Estimated by a model fitted to DFT

[ML-predicted r²SCAN+rVV10] P-6m2 ZrTe(10-10) on Fddd TiSi2(111): work of separation = 0.65 J/m²
[ML-predicted r²SCAN+rVV10] LiCl(100) grown on BaF2(111): work of separation = 0.51 J/m²
[ML-predicted r²SCAN+rVV10] ThNiSn(110) grown on La2Zr2O7(110): work of separation = 1.01 J/m²
[ML-predicted r²SCAN+rVV10] W2B(001) grown on CaGeN2(001) (remark: this method failed a lab check: work of separation): work of separation = 3.95 J/m²
[ML-predicted r²SCAN+rVV10] Fm-3m ScAs(100) on C2/c V2Se9(110) (remark: this method failed a lab check: work of separation): work of separation = 0.45 J/m²
[ML-predicted r²SCAN+rVV10] TiB2(0001) grown on IrO2(101): work of separation = 6.78 J/m²
[ML-predicted r²SCAN+rVV10] P63/mmc AlTi4N3(0001) on P6/mmm YGa2(10-11): work of separation = 3.34 J/m²
[ML-predicted r²SCAN+rVV10] MgF2(101) covered by Pd(111) (remark: this method failed a lab check: a work of adhesion's change between two substrates): work of separation = 0.61 J/m²
[ML-predicted r²SCAN+rVV10] YAlO3(010) covered by Na(110) (remark: this method failed a lab check: a work of adhesion's change between two substrates): work of separation = 1.78 J/m²
[ML-predicted r²SCAN+rVV10] Mo2N(001) grown on Sm(0001): work of separation = 3.26 J/m²
[ML-predicted r²SCAN+rVV10] AuSn(0001) grown on CaCN2(01-12) (remark: this method failed a lab check: work of separation): work of separation = 0.57 J/m²
[ML-predicted r²SCAN+rVV10] Co2Al9(001) grown on ErAs(100): work of separation = 1.76 J/m²
[ML-predicted r²SCAN+rVV10] hexagonal MoS2(0001) grown on KLaTe2(11-20): work of separation = 0.31 J/m²
[ML-predicted r²SCAN+rVV10] P6/mmm VB2(10-12) on Pmmn Ag3Sn(001): work of separation = 2.44 J/m²
[ML-predicted r²SCAN+rVV10] AlB2(10-11) grown on HoHg(111): work of separation = 2.37 J/m²
[ML-predicted r²SCAN+rVV10] ZrSi2(001) grown on Ra(100): work of separation = 1.09 J/m²
[ML-predicted r²SCAN+rVV10] α-W(110) grown on SrZnO2(100) (remark: this method failed a lab check: work of separation): work of separation = 1.75 J/m²
[ML-predicted r²SCAN+rVV10] Li2Se(111) grown on CaZn2As2(0001): work of separation = 0.97 J/m²
[ML-predicted r²SCAN+rVV10] HoMg(100) grown on LiI(100) (remark: this method failed a lab check: work of separation): work of separation = 0.58 J/m²
[ML-predicted r²SCAN+rVV10] Pm-3n W(110) on Fm-3m AcH2(110): work of separation = 2.18 J/m²
[ML-predicted r²SCAN+rVV10] Pd(111) grown on KNO3(11-20) (remark: this method failed a lab check: work of separation): work of separation = 0.57 J/m²
[ML-predicted r²SCAN+rVV10] ScGe2(010) grown on Gd2BiO2(103): work of separation = 1.65 J/m²
[ML-predicted r²SCAN+rVV10] Pnma YCuS2(001) on R-3m MgAl2Se4(0001): work of separation = 0.3 J/m²
[ML-predicted r²SCAN+rVV10] Fm-3m ZrN(100) on F-43m AlP(110) (remark: this method failed a lab check: work of separation): work of separation = 1.2 J/m²